Estimated by a model fitted to DFT

{"compound": "rhombohedral PtCoO2(0001)/tetragonal CuAlSe2(103)", "method": "ML-estimated r²SCAN+rVV10", "remark": "this method failed a lab check: work of separation", "work of separation [J/m²]": 3.43}
{"compound": "cubic ZrB12(111)/orthorhombic Ga(100)", "method": "ML-estimated r²SCAN+rVV10", "work of separation [J/m²]": 2.32}
{"compound": "tetragonal NbIr(100)/hexagonal ThIr5(11-21)", "method": "ML-estimated r²SCAN+rVV10", "work of separation [J/m²]": 5.07}
{"compound": "CuAl2-structured W2B(101)/Ru(0001) interface", "method": "ML-estimated r²SCAN+rVV10", "remark": "this method has passed no lab check, and failed one on pairs that react", "work of separation [J/m²]": 5.5}
{"compound": "tetragonal Ti5Si4(100)/orthorhombic BaZnOS(110)", "method": "ML-estimated r²SCAN+rVV10", "remark": "this method failed a lab check: work of separation", "work of separation [J/m²]": 2.71}
{"compound": "cubic LiAlGe(110)/tetragonal NdOCl(001)", "method": "ML-estimated r²SCAN+rVV10", "work of separation [J/m²]": 0.46}
{"compound": "monoclinic Pt5Se4(001)/cubic NdCd(111)", "method": "ML-estimated r²SCAN+rVV10", "work of separation [J/m²]": 2.71}
{"compound": "I4/mcm Nb5Si3(101) on P-62m TaN(10-11)", "method": "ML-estimated r²SCAN+rVV10", "work of separation [J/m²]": 3.44}
{"compound": "Al-terminated 312 MAX-structured Ti3AlC2(0001)/CuPd(110) interface", "method": "ML-estimated r²SCAN+rVV10", "remark": "this method has passed no lab check, and failed one on pairs that react", "work of separation [J/m²]": 3.98}
{"compound": "Fm-3m Ag(100) on P-62m SrP(10-10)", "method": "ML-estimated r²SCAN+rVV10", "remark": "this method failed a lab check: work of separation", "work of separation [J/m²]": 1.38}
{"compound": "CuPd(110) on Nb2C(01−11) (anti-CdI2 structure)", "method": "ML-estimated r²SCAN+rVV10", "remark": "this method has passed no lab check, and failed one on pairs that react", "work of separation [J/m²]": 3.6}
{"compound": "trigonal La2O3(0001)/orthorhombic Cu2MgSiSe4(010)", "method": "ML-estimated r²SCAN+rVV10", "work of separation [J/m²]": 0.74}